cubic Zn3N (Pm-3m), interstitial zinc (Zn_i) diffusion, ion charge: 1, path: the easiest / ML-r²SCAN on a learned potential's paths / E_mig 0.38 eV
KSe2S2 (I4/mcm), at 300 K / ML-r²SCAN+rVV10 / lattice thermal conductivity without isotope scattering 0.59 W/(m·K)
monoclinic La7Al9Ag9Ir2Pd6 (C2/m) / ML-r2SCAN / predicted band gap 0.00 eV
rhombohedral TlBiTi2O6 (R3m) / ML-r2SCAN / formation enthalpy -2.40 eV/atom
monoclinic CaZnIrO5 (C2/c), (100) surface plane, from the bulk band edges / ML-r2SCAN / ionization potential (IP) 5.87 eV
orthorhombic Nd2InN3 (Pnma), Va_Nd migration, ion charge: 2, path: the easiest / ML-HSE06 on a learned potential's paths / E_mig 2.05 eV
DyFe2O4Cl (P4/mmm) / ML-r²SCANh / low-frequency dielectric constant 18.0
monoclinic Rb2Ga2Se3 (C2/m), (13-1) surface plane / ML-r²SCAN+rVV10 / surface energy per unit area 0.37 J/m^2
orthorhombic zinc indate (Pnma), (100) surface plane / ML-r2SCAN / ionization potential (IP) 6.05 eV
Sr2Ru2Se7 (Fd-3m), Sr and Ru on each other's sites, charge: 0 / ML-r2SCAN / total energy change on exchanging the positions of two nearby atoms 2.58 eV
FeBr3 homobilayer / ML-r²SCAN+rVV10 (remark: this method failed a lab check) / interfacial work of separation 0.202 J/m^2
monoclinic BaCa2Pt3F18 (C2/m) / ML-r2SCAN (remark: without LO-TO splitting) / ω_max(Γ) 641 1/cm
Na2ZrSe2S (C2/m) / ML-r2SCAN / r2SCAN electronic dielectric constant 6.10
monoclinic RhIr2S4 (C2/m), neutral vacant iridium site, Ir-rich limit / ML-r²SCAN+rVV10 / formation enthalpy 1.57 eV
K(100) (Im-3m) contact to HfS2(0001) (P-3m1) / ML-r²SCAN+rVV10 with HSE06 band edges (remark: this method failed a lab check) / n-type Schottky barrier height 0.24 eV
monoclinic Rb2Mn3Pd4F17 (C2/c) / ML-HSE06 / optical permittivity ε_opt 3.01